formula & space group & system & theory & remark & result \\
\hline
ZrMnSn2 & F-43m & - & ML-DFT (r2SCAN) & - & crystal binding energy relative to isolated atoms 4.03 eV atom⁻¹ \\
MgAs$_{2}$ & P4$_{3}$2$_{1}$2 & oxygen atom occupying an arsenic lattice site & ML-r²SCAN with HSE06 band edges & further charges may be stable & donor ionization energy (0/1+) 1.11 eV \\
Co$_{6}$CdCaF$_{16}$ & I422 & - & ML-r²SCAN+U & - & CB1–CB2 separation within the CBM spin channel 0.07 eV \\
La2CuB4O10 & P1 & - & ML-hybrid DFT (HSE06) & - & refraction index 1.86 \\
AcGe$_{4}$Te$_{5}$ & I4/m & - & ML-r²SCAN+rVV10 & - & predicted band gap including spin-orbit coupling 0.00 eV \\
YAgNiS4 & Cm & - & ML-r²SCAN+rVV10 & - & magnetization 0.003 T \\
CuKS3 & Cmcm & - & ML-hybrid DFT (HSE06) & - & predicted band gap including spin-orbit coupling 1.88 eV \\
La2Mo3InGa4 & P-4m2 & - & ML-DFT (r2SCAN) & - & minimum unscreened ħω_p over polarizations 1.92 eV \\
PtMn$_{3}$Sr$_{2}$Sb$_{4}$ & C2/m & - & ML-DFT (r2SCAN) & - & reflectance at a wavelength of 450 nm 41.3 % \\
Nd$_{6}$Sb$_{2}$Te$_{3}$S & C2/m & - & ML-r²SCAN+rVV10 & - & elastic constant C$_{44}$ 59.2 GPa \\
TiNb5 & Cmmm & - & ML-DFT (r2SCAN) & - & volume-specific absorption cross-section σ$_{abs}$/V of a small sphere in H₂O (400–700 nm) 14.1 μm²/μm³ \\
Eu2MnSbO7 & Imma & - & ML-r²SCAN+U & - & mean atomic volume 12.7 Å3/atom \\